Estimated by a model fitted to DFT

wurtzite GaN, As_N-F_i complex / ML-estimated HSE06 (remark: shallow levels aren't counted) / +1/-1 level, VBM-referenced 1.25 eV